Estimated by a model fitted to DFT

1. Ni(001)/Ta<sub>2</sub>O<sub>5</sub>(110) interface: surrogate r²SCAN+rVV10 (remark: this method failed a lab check: a work of adhesion's change between two substrates) interfacial work of separation 1.5 J/m2